Estimated by a model fitted to DFT

[surrogate r²SCAN+rVV10] P6/mmm AlB2(0001) on P21212 Pd7Se4(110): work of separation = 3.3 J m-2
[surrogate r²SCAN+rVV10] monoclinic As2Se3(010) on top of rhombohedral KDyS2(10-14): work of separation = 0.4 J m-2
[surrogate r²SCAN+rVV10] Pbam Ru5Si3(010) on P-3m1 Tm2O2S(0001) (remark: this method failed a lab check: work of separation): work of separation = 1.7 J m-2
[surrogate r²SCAN+rVV10] Immm Ti3B4(001) on P3121 BaZnO2(10-10) (remark: this method failed a lab check: work of separation): work of separation = 2.7 J m-2